Machine-learning estimates for materials that may not exist:

Y<sub>2</sub>PSe (P4/mmm) was studied in ML-r²SCAN+rVV10, where its cohesive energy equals 5.75 eV/atom.
HfTa<sub>3</sub>Cr<sub>8</sub> (P3m1) was studied in ML-r2SCAN, where its mean sound speed equals 3.05 km/s.